ML-DFT-r2SCAN predicts that La2Si6TcPtRh2 [Amm2] has a predicted band gap of 0.00 eV. ML-DFT-r2SCAN gives La2PtSi [Amm2] a predicted band gap of 0.00 eV.